formula, space group, method, result
Cu3NiS4, Pm, ML-r2SCAN meta-GGA, size of the spin polarisation at Fermi level 1.6 %
AgGaSe2 (101) (I-42d) grown on CsBr (100) (Pm-3m), -, ML-r²SCAN+rVV10, shortest distance across 2.54 Å
Sc3Co2Ga9, Immm, ML-r2SCAN meta-GGA, states at the Fermi level 0.241 per eV per atom
VScCLa, R3m, ML-r2SCAN meta-GGA, transverse sound speed 2.35 km/s